Estimates for ideal, clean interfaces

ML-r2SCAN+rVV10 run on hexagonal Zr(0001) on rhombohedral YOF(01-12) (remark: this method failed a lab check: work of separation) finished: work of interfacial separation = 1.42 J/m2
ML-r2SCAN+rVV10 run on tetragonal NbAs(001) on monoclinic Sc2Si2O7(010) (remark: this method failed a lab check: work of separation) finished: work of interfacial separation = 1.8 J/m2
ML-r2SCAN+rVV10 run on tetragonal FePd(001) on tetragonal ZnGa2S4(100) (remark: this method failed a lab check: work of separation) finished: work of interfacial separation = 1.91 J/m2
ML-r2SCAN+rVV10 run on tetragonal MoO2(100) on α-BiNbO4(110) (remark: this method failed a lab check: work of separation) finished: work of interfacial separation = 1.65 J/m2
ML-r2SCAN+rVV10 run on rhombohedral Ni3Se2(10-11) on rhombohedral B13C2(01-15) finished: work of interfacial separation = 2.05 J/m2
ML-r2SCAN+rVV10 run on cubic GaAs(110) on orthorhombic CaH2(011) finished: work of interfacial separation = 1.1 J/m2
ML-r2SCAN+rVV10 run on L10 NbIr(101) on hexagonal Na3P(10-10) (remark: this method failed a lab check: work of separation) finished: work of interfacial separation = 1.45 J/m2
ML-r2SCAN+rVV10 run on cubic OsSi(100) on cubic Ca3BiN(100) finished: work of interfacial separation = 2.34 J/m2
ML-r2SCAN+rVV10 run on Pm-3m TmTl(110) on I-42m Cu2CdGeTe4(110) (remark: this method failed a lab check: work of separation) finished: work of interfacial separation = 1.51 J/m2
ML-r2SCAN+rVV10 run on I4/mmm Hf3Te2(001) on I-42d CaGeN2(100) (remark: this method failed a lab check: work of separation) finished: work of interfacial separation = 0.52 J/m2
ML-r2SCAN+rVV10 run on cubic Si(110) on tetragonal ZnSnP2(100) finished: work of interfacial separation = 1.61 J/m2
ML-r2SCAN+rVV10 run on rock-salt GdSb(100) on cubic LaPb3(100) finished: work of interfacial separation = 1.21 J/m2
ML-r2SCAN+rVV10 run on Tl(0001)/Zr-terminated SrZrO3(101) (orthorhombic perovskite structure) interface (remark: this method failed a lab check: a work of adhesion's change between two substrates) finished: work of separation (WoS) = 0.62 J/m2
ML-r2SCAN+rVV10 run on tetragonal MnPd(001) on cubic TiPtGe(100) (remark: this method failed a lab check: work of separation) finished: work of interfacial separation = 2.9 J/m2
ML-r2SCAN+rVV10 run on Ir(001)/MgCO3(10−14) (calcite structure) interface (remark: this method failed a lab check: a work of adhesion's change between two substrates) finished: work of separation (WoS) = 0.65 J/m2
ML-r2SCAN+rVV10 run on Cu3Au-type PaIr3(111) on cubic SrMg(100) finished: work of interfacial separation = 2.94 J/m2